Surrogate-model predictions

Compound, Method, Remark, Result
hexagonal MoP(10-10) grown on orthorhombic Ca3SiO(100), estimated r²SCAN+rVV10, this method failed a lab check: work of separation, ideal work of separation (W_sep) 1.74 J/m²
P-3m1 Ta2C(10-10) on Fm-3m Ag(110), estimated r²SCAN+rVV10, -, ideal work of separation (W_sep) 3.06 J/m²
A15 W(110) grown on hexagonal PdTe(10-10), estimated r²SCAN+rVV10, -, ideal work of separation (W_sep) 2.92 J/m²
tetragonal Pd4S(001) grown on bct In(101), estimated r²SCAN+rVV10, -, ideal work of separation (W_sep) 3.12 J/m²
hexagonal Ti(10-10) grown on cubic ZrRh3(100), estimated r²SCAN+rVV10, -, ideal work of separation (W_sep) 5.67 J/m²
t-ZrO2(100) grown on cubic MgSe2(110), estimated r²SCAN+rVV10, -, ideal work of separation (W_sep) 1.06 J/m²
6H SiC(0001)B grown on orthorhombic Zn2SnO4(101) [spinel (111)], estimated r²SCAN+rVV10, -, ideal work of separation (W_sep) 2.92 J/m²
Tl(0001)/ζ-Fe2N-type V2C(110) stack, estimated r²SCAN+rVV10, "this method has passed no lab check, and failed one on pairs that react", separation work 1.98 J/m²
R-3c Ni3C(11-23) on P63/mmc Zn(0001), estimated r²SCAN+rVV10, -, ideal work of separation (W_sep) 2.8 J/m²
orthorhombic Ca2SnO4(010) grown on M'-type GdTaO4(001), estimated r²SCAN+rVV10, -, ideal work of separation (W_sep) 1.58 J/m²
cubic Ca(100) grown on cubic BaMoO3(100), estimated r²SCAN+rVV10, -, ideal work of separation (W_sep) 2.9 J/m²
cubic HoTl(110) grown on cubic C(110), estimated r²SCAN+rVV10, this method failed a lab check: work of separation, ideal work of separation (W_sep) 3.27 J/m²